# A fitted model's guesses for real and hypothetical materials (not calculations)

When the (107) surface of Ca3Zr4Ge4 in Immm is calculated with ML-DFT (r2SCAN), the vacuum work function is 3.4 eV.
We ran ML-r²SCAN+U on monoclinic Ni2PdF8 in C2/m and found that its hole mass is 9 m₀.
We ran ML-r²SCAN+rVV10 with HSE06 band edges on P6/mmm ThNi2(10-11)/R-3m TlSbTe2(10-14) (remark: this method failed a lab check) and found that its Φ_Bn is -0.1 eV.
We ran ML-r²SCAN+U on orthorhombic NiPtO2 in Pmna and found that its modulus of rigidity is 47 GPa.
We ran ML-r²SCAN+rVV10 with HSE06 band edges on NiAl(110)/SnSe monolayer (remark: this method failed a lab check) and found that its Φ_Bn is 0.8 eV.
We ran ML-hybrid DFT (HSE06) on a Be atom occupying a Mo lattice site in P-Cu2MoS4 (remark: further charges may be stable) and found that its (0/−) charge transition level above the VBM is 0.9 eV.
When CdB2Se6 (2L) is calculated with ML-r²SCAN+rVV10 (remark: this method failed a lab check), the work of separation W_sep is 0.30 J/m².
When the β-(AlxGa1−x)2O3 (x = 0.375)/β-AlxIn1−xGaO3 (x = 0.75) heterojunction, strained to β-Ga2O3 (010) is calculated with an ML model of a dielectric-dependent hybrid+SOC (remark: this method failed a lab check), the valence band offset of β-Al0.75Ga1.25O3 with respect to β-Al0.75In0.25GaO3 is 0.0 eV.